Estimated by a model fitted to DFT

F-43m AlSb(110) on Pnma GeSe(100); ML-r2SCAN+rVV10; ideal work of separation (W_sep): 0.42 J/m2
film of NiGe(101) on RhTe(10-10); ML-r2SCAN+rVV10; ideal work of separation (W_sep): 1.62 J/m2